Estimated by a model fitted to DFT

Cu(100)/Cd(0001) stack by ML-estimated r2SCAN+rVV10 => work per unit area to separate the interface into two free surfaces 2.24 J m-2
AlInP₂(112) [zincblende (110)]/AgInS₂(110) stack by ML-estimated r2SCAN+rVV10 => work per unit area to separate the interface into two free surfaces 1.57 J m-2
I41md TaP(103) on P63/mmc MoSe2(0001) by ML-estimated r2SCAN+rVV10 (remark: this method failed a lab check: work of separation) => work per unit area to separate the interface into two free surfaces 0.35 J m-2
F-43m NbRuSb(100) on F-43m SiC(100) by ML-estimated r2SCAN+rVV10 => work per unit area to separate the interface into two free surfaces 4.3 J m-2
TiSi₂(010) [Cmcm]/La₃TaO₇(100) stack by ML-estimated r2SCAN+rVV10 (remark: this method failed a lab check: work of separation) => work per unit area to separate the interface into two free surfaces 1.56 J m-2
LaZn(110)/Pd₇Se₂(101̄) stack by ML-estimated r2SCAN+rVV10 => work per unit area to separate the interface into two free surfaces 3.27 J m-2
Nb₃Pt(110)/cubic C(111) stack by ML-estimated r2SCAN+rVV10 (remark: this method failed a lab check: work of separation) => work per unit area to separate the interface into two free surfaces 6.03 J m-2
Ti₃Al(0001)/LaOF(001) stack by ML-estimated r2SCAN+rVV10 (remark: this method failed a lab check: work of separation) => work per unit area to separate the interface into two free surfaces 1.46 J m-2
TmAu(111)/YOF(0001) stack by ML-estimated r2SCAN+rVV10 (remark: this method failed a lab check: work of separation) => work per unit area to separate the interface into two free surfaces 0.91 J m-2
LaZn(110)/Pb(110) stack by ML-estimated r2SCAN+rVV10 => work per unit area to separate the interface into two free surfaces 1.59 J m-2
TmTl(110)/ThSe₂(100) stack by ML-estimated r2SCAN+rVV10 (remark: this method failed a lab check: work of separation) => work per unit area to separate the interface into two free surfaces 1.25 J m-2
Rh(001) on top of Sn-terminated Zr₂SnC(0001) by ML-estimated r2SCAN+rVV10 (remark: this method has passed no lab check, and failed one on pairs that react) => reversible work per unit area to separate the interface into two free surfaces 4.05 J m-2
ScAl₃(111)/PtSn₂(111) stack by ML-estimated r2SCAN+rVV10 => work per unit area to separate the interface into two free surfaces 1.5 J m-2
FeSi(100)/TiO₂(110) [P4₂/mnm] stack by ML-estimated r2SCAN+rVV10 => work per unit area to separate the interface into two free surfaces 1.44 J m-2
TbHg(100)/PtCoO₂(0001) stack by ML-estimated r2SCAN+rVV10 => work per unit area to separate the interface into two free surfaces 5.6 J m-2
cubic La(100)/Pd₂Ge(112̄1) stack by ML-estimated r2SCAN+rVV10 => work per unit area to separate the interface into two free surfaces 2.76 J m-2
P-6m2 WC(11-20) on R-3m Bi2GeTe4(0001) by ML-estimated r2SCAN+rVV10 (remark: this method failed a lab check: work of separation) => work per unit area to separate the interface into two free surfaces 1.26 J m-2
Mg(0001)/YIr₂(111) stack by ML-estimated r2SCAN+rVV10 => work per unit area to separate the interface into two free surfaces 2.78 J m-2
RbSmO₂(101̄4)/hexagonal CdSe(112̄0) stack by ML-estimated r2SCAN+rVV10 => work per unit area to separate the interface into two free surfaces 0.6 J m-2
Tl(101̄0)/SrSnO₃(010) stack by ML-estimated r2SCAN+rVV10 (remark: this method failed a lab check: work of separation) => work per unit area to separate the interface into two free surfaces 0.93 J m-2
Fm-3m Ni(111) on Fm-3m ScB12(111) by ML-estimated r2SCAN+rVV10 => work per unit area to separate the interface into two free surfaces 5.52 J m-2
PrHg(110)/BaSiN₂(010) stack by ML-estimated r2SCAN+rVV10 (remark: this method failed a lab check: work of separation) => work per unit area to separate the interface into two free surfaces 0.64 J m-2
Fm-3m Au(100) on Cmce Ga(111) by ML-estimated r2SCAN+rVV10 => work per unit area to separate the interface into two free surfaces 2.27 J m-2
ZrRh₃(100)/AuSn(0001) stack by ML-estimated r2SCAN+rVV10 => work per unit area to separate the interface into two free surfaces 3.29 J m-2